crystal  symmetry  theory  E_f [eV atom⁻¹]
PdAu₁₂In₃  I4mm  ML-r²SCAN  -0.1
CrFe3CuO5  P2/m  ML-r²SCAN  -1.5
KNaSc₂Te₄  P4/mcc  ML-HSEsol  -1.3
N₁₅SnO₁₆(O₂)₈  Cm  ML-r²SCAN  -0.2
MgAlC  R-3m  ML-r²SCAN+rVV10  -0.1
Hf2TaNi4Pt12Rh  Fm-3m  ML-r²SCAN+rVV10  -0.6
Zn₈Al₁₅RhO₃₂  R-3m  ML-r²SCANh  -2.8
HfZr₄N₄  I4/m  ML-r²SCAN+rVV10  -1.8
BaInIrO₆  P312  ML-r²SCAN  -1.5
ZnCu₈  I4/mmm  ML-r²SCAN  0.0
NaCaScCl₆  P-31c  ML-r²SCAN+U  -2.5
Ba₄AuN  Cmcm  ML-r²SCAN+rVV10  -0.5
Mn₂ZnNiTe₄  I-42m  ML-r²SCAN+rVV10  -0.4
K₂CdO₂  P2₁/c  ML-r²SCAN  -1.3
LuWO4  Cmmm  ML-r²SCAN+U  -2.9
CuAl₂AsSe₂  I-4m2  ML-r²SCAN+rVV10  -0.7
NaAlInCu₃S₅  P1  ML-r²SCAN+rVV10  -0.8
NbTcRuAl  F-43m  ML-r²SCAN  -0.6
LiHf₃Sc₈N₆  R-3  ML-r²SCAN  -1.4
CsRbThTl2O6  P2/c  ML-r²SCAN  -1.9
Ti₃ZnCr₂AgB₄Mo₃  P-6  ML-r²SCAN  -0.4
TaTi₅Be₃MoIr₆  Cmm2  ML-r²SCAN  -0.8
Fe₂Pd₆Si  C2/m  ML-r²SCAN  -0.3
Ni₂RhPdTe₆  R3  ML-r²SCAN  -0.3